None of the values below was calculated or measured; each is a machine-learned estimate of what the named method would yield. Some random noise has been added.

Estimated total cluster binding energy for a cluster of two Al substituted next to a vacancy in diamond cubic Si (Fd3̄m, No. 227) (remark: all defects neutral) (ML-predicted DFT-HSE06): 2.5 eV.
Using ML-predicted DFT-HSE06, we find that the binding energy for neutral pair from neutral constituents (positive means attraction) for a vanadium interstitial defect paired with Sb incorporated on the Si sublattice in zinc-blende Si₀.₅Ge₀.₅ (#216, ordered mixed crystal) is 0.1 eV.
Modelling interstitial N trapped by a vacancy decorated with two Te on adjacent substitutional sites in diamond-cubic Ge (Fd-3m, no. 227) with ML-predicted DFT-HSE06, one finds that the interstitial trapping energy (energy before capture minus energy after, neutral charge states throughout) is about 2.2 eV.
For a system consisting of a fluorine atom occupying a germanium lattice site next to the hafnium interstitial (F_Ge–Hf_i) in zinc-blende SiGe (an ordered alloy), the ML-predicted DFT-HSE06 pairing energy (isolated defects minus complex) for neutral defects is 3.06 eV.
The ML-predicted DFT-HSE06 result for the association energy (neutral pair from neutral constituents, energy released on pairing) of the Mg-Y pair (Mg_Si–Y_Si) in zinc-blende Si0.5Ge0.5 (#216, chemically ordered alloy) is 0.8 eV.
For a substitutional bromine atom paired with a substitutional copper atom in diamond-cubic Ge, the binding energy (positive if they attract) (between neutral defects) expected from ML-predicted DFT-HSE06 is 1.9 eV.
Note on the defect in germanium made by adding Cr at an interstitial site to a vacancy decorated with one B on adjacent substitutional sites (remark: all defects neutral): stepwise interstitial binding energy with ML-predicted DFT-HSE06 is about 4.04 eV.
Density functional theory with ML-predicted DFT-HSE06 puts the vacancy-dopant cluster binding energy (amount by which the neutral cluster lies below all its isolated neutral parts) for the Te3SnV cluster in silicon-I at 8.53 eV.
In the case of the defect in diamond-cubic Ge made by adding the Ni_i defect to a cluster of two N substituted next to a vacancy, the interstitial binding energy (relative to the existing neutral cluster and a distant neutral interstitial, positive if bound) from ML-predicted DFT-HSE06 is about 2.1 eV.
